## (010) orthorhombic NaRhPd surface (Pnma)
ML-r²SCAN results
adsorption energy of NH$_{3}$ calculated with the r²SCAN functional: -0.81 eV

## (111) orthorhombic La$_{2}$U$_{2}$Cu$_{4}$Ge$_{5}$ surface (Pmm2)
ML-BEEF-vdW, on RPBE's structures results
BEEF-vdW-computed energy of adsorption for CO: -1.21 eV